All values below are estimates from a machine-learned model of what the named method would give, not calculations or measurements. Some random noise has been added.

In this work, the relaxed work of separation (cost per unit area of detaching the film, with the impurity on the more favourable face) for CuAu(101) on C54-type TiSi2(111) with Mg at an areal density of 7.4 nm^-2 trapped beneath the film (remark: this method has passed no lab check, and failed one on pairs that react) at the estimated r2SCAN+rVV10 level is about 2.04 J/m².
For the defect-defect binding energy of the nearest-neighbour configuration of Sn substituting for Sr and C at a site normally held by O in tetragonal SrTiO3 (remark: all defects neutral), estimated HSE06 yields 3.1 eV.
Density functional theory with estimated HSE06 puts the binding energy (neutral pair relative to its separate neutral parts, positive if bound) for one Al atom in place of a host Si atom next to substitutional Nb on the Si site in Si (Fd-3m) at 0.8 eV.
For a defect pair in SiGe with an interstitial O atom next to Na substituting for Si, we find the estimated HSE06 pair binding energy (neutral charge states, negative if unbound) to be 1.5 eV.
Applied to an interstitial Hf atom adjacent to the Au-on-Ga substitution in GaN (P63mc), estimated HSE06 gives the complex binding energy (sum of the two neutral formation energies minus that of the neutral pair) as 5.50 eV.
Modelling an overlayer of Cd(0001) on FeSi-type CoSi(110) with 3.7 atoms/nm² of Zr at the buried interface (remark: not checked against measurements) with estimated r2SCAN, one finds that the relaxed work of separation (impurity left on the energetically preferred surface) is about 1.6 J/m2.
Result for an extra Cu atom between lattice sites trapped by a vacant site bordered by three Be in substitutional positions in silicon, estimated HSE06 level, interstitial binding energy (relative to the existing neutral cluster and a distant neutral interstitial, positive if bound): 2.6 eV.
Q: What is the estimated HSE06 binding energy (drop in energy from two distant neutral defects to one neutral pair) for one Cr atom in an interstitial position and a substitutional Mn atom in adjacent positions in the Si (Fd-3m) lattice? A: 2.5 eV.
In the estimated r2SCAN description of an overlayer of Nb(110) on LiTaO3(10-10) (lithium niobate structure) with 0.83 ML of F at the buried interface (remark: not checked against measurements), the relaxed work of separation is about 0.5 J/m2.
In estimated r2SCAN, the relaxed interfacial work of separation associated with the Bi(0001)/W-ended WC(0001) (tungsten carbide structure) junction incorporating 6.8e14 atoms/cm² of N (remark: not checked against measurements) is 0.5 J/m².
In the case of Ga occupying one Ge site at the junction of ErSi (CrB type) and Ge(110) (remark: an idealized interface), the bulk-to-interface transfer energy (dopant energy at the best interface site minus that in the semiconductor) from estimated r2SCAN is -0.5 eV.
The trap binding energy (last interstitial only, all species neutral, positive if trapped) that estimated HSE06 assigns to one Ni atom in an interstitial position bound to a dopant-vacancy complex of composition Zn4V in silicon is 1.3 eV.
